Machine-learning estimates, not calculations

Formula  Functional  Remark  Work of separation W_sep [J/m2]
NbPd3(001) [I4/mmm]/ZnF2(100) [P42/mnm] interface  surrogate r²SCAN+rVV10  this method failed a lab check: work of separation  1.7
Tm(0001) [P63/mmc]/NbAs(001) [I41md] interface  surrogate r²SCAN+rVV10  -  3.7
TaNi3(010) [Pmmn]/BaTiO3(210) [P4mm] interface  surrogate r²SCAN+rVV10  this method failed a lab check: work of separation  2.6
CuAu(101)/orthorhombic perovskite-structured YAlO3(100) interface  surrogate r²SCAN+rVV10  this method failed a lab check: a work of adhesion's change between two substrates  1.1